ML-r2SCAN meta-GGA predicts that CoAl on CdZnTe2(001) has an interface energy of 1.31 J/m².

ML-r2SCAN meta-GGA gives a Ti3Au/ZnO(0001) Schottky contact an interface energy of -4.20 J/m².

ML-r2SCAN meta-GGA predicts that a LaSi/AlP(001) Schottky contact has an interface energy of -0.13 J/m².

ML-r2SCAN meta-GGA gives ScPd on GaN(0001) an interface energy of 0.43 J/m².

ML-r2SCAN meta-GGA gives a RhIn/β-Ga2O3(100) Schottky contact an interface energy of 1.13 J/m².

ML-r2SCAN meta-GGA predicts that a GdB2/CdSe(0001) Schottky contact has an interface energy of -0.86 J/m².

ML-r2SCAN meta-GGA predicts that a ScSi/Ga2AsP(001) Schottky contact has an interface energy of -0.30 J/m².

ML-r2SCAN meta-GGA gives a WIr3/In2AsP(001) Schottky contact an interface energy of 1.16 J/m².

ML-r2SCAN meta-GGA gives PdSn on CdTe(001) an interface energy of 0.75 J/m².

ML-r2SCAN meta-GGA gives Ti2AlN on GaAs(110) an interface energy of -0.35 J/m².

ML-r2SCAN meta-GGA predicts that a TaSi2/6H-SiC(0001) Schottky contact has an interface energy of 2.59 J/m².

ML-r2SCAN meta-GGA gives a TiZn2/GaP(100) Schottky contact an interface energy of 0.32 J/m².

ML-r2SCAN meta-GGA gives IrSn2 on 4H-SiC(0001) an interface energy of 1.56 J/m².

ML-r2SCAN meta-GGA gives GdSi2 on InAlP2(001) an interface energy of -0.53 J/m².

ML-r2SCAN meta-GGA predicts that Mo on GaSb(110) has an interface energy of 1.19 J/m².

ML-r2SCAN meta-GGA predicts that a SrSi/O-terminated diamond(100) Schottky contact has an interface energy of -4.04 J/m².

ML-r2SCAN meta-GGA predicts that a MgGa2/3C-SiC(100) Schottky contact has an interface energy of 1.71 J/m².

ML-r2SCAN meta-GGA predicts that NbIr on CdTe(001) has an interface energy of 1.12 J/m².

ML-r2SCAN meta-GGA predicts that a Sc5Si3/GaAs(100) Schottky contact has an interface energy of -0.50 J/m².

ML-r2SCAN meta-GGA gives a Fe/AlN(0001) Schottky contact an interface energy of 4.61 J/m².

ML-r2SCAN meta-GGA gives a Ti3Pt/AlSb(110) Schottky contact an interface energy of 0.54 J/m².

ML-r2SCAN meta-GGA gives Ru2Si on ZnO(000-1) an interface energy of 0.82 J/m².

ML-r2SCAN meta-GGA gives a ScH2/AlP(110) Schottky contact an interface energy of 0.45 J/m².

ML-r2SCAN meta-GGA predicts that Y5Ge3 on diamond(001) has an interface energy of 3.54 J/m².